amorphous In57Ag24B19 oxide was studied in ML-r²SCAN (remark: a learned potential made the glass), where its dielectric constant κ (static) equals 15.0.
Within ML-r²SCAN, the (001) surface of WTa2O6 in P42/mnm (from the bulk band edges) is found to have an E_vac − E_VBM of 3.82 eV.
Within ML-r²SCAN, BaCu4As3 in P4/mmm is found to have a bulk modulus K of 73 GPa.
Cs3Gd2Ge2I4Cl9 in P-4m2 was studied in ML-r2SCAN+rVV10, where its CBM effective mass equals 4.3 mₑ.